Surrogate-model predictions

4H-SiC (P63mc), potassium atom occupying a carbon site next to palladium substituting for carbon
functional: estimated HSE06
fixed-charge binding energy (q = +1): 1.89 eV

diamond cubic Si (Fd-3m), Fe atom at an interstitial site beside Sn in place of one Si atom
functional: ML-HSE06
charge-conserving binding energy for Sn_Si(0) + Fe_i(+1) → Sn_Si–Fe_i(+1): 0.04 eV

monoclinic HfO2, Sr_Hf substitutional defect with the Al-on-Hf substitution as its nearest neighbour
functional: ML-estimated HSE06
remark: shallow levels aren't counted
position of the -1/-3 level above the VBM: 1.98 eV

wurtzite GaN, Be on Ga's site next to interstitial Ni
functional: ML-HSE06
neutral-state association energy: 2.77 eV